Values estimated by a neural network for real and hypothetical materials (not simulated directly)

ML-r²SCAN run on Ba₂AuZn₄Ga₃ (space group P4̄m2, no. 115) finished: unscreened Drude plasma frequency ħω_p = 4.29 eV
ML-r²SCAN run on LaMgAuGa (space group F4̄3m, no. 216) finished: cohesive energy (E_coh) = 3.56 eV/atom
ML-r²SCAN+rVV10 run on (0001) Li₃ThSc₃Se₈ surface (space group P6₃/mmc, no. 194) finished: estimated Eg(surface) = 1.48 eV
ML-r²SCAN and HSE06 run on Sr₂SiS₄ (space group P2₁, no. 4) finished: maximum k_t² = 5.78 %